Estimated by a model fitted to DFT

compound; theory; remark; W_sep [J m⁻²]
TaSe₃ (001) (P2₁/m)/Ti₃Ge (110) (I-4); surrogate r2SCAN+rVV10; -; 2
NbN (10-10) (P-6m2)/SrZrO₃ (010) (Pnma); surrogate r2SCAN+rVV10; this method failed a lab check: work of separation; 1.8
NbN (10-10) (P-6m2)/Ba₂In₂O₅ (100) (Ima2); surrogate r2SCAN+rVV10; this method failed a lab check: work of separation; 1.8
La (111) coating on Nb-terminated aluminium diboride-structured NbB₂ (0001); surrogate r2SCAN+rVV10; this method has passed no lab check, and failed one on pairs that react; 3.1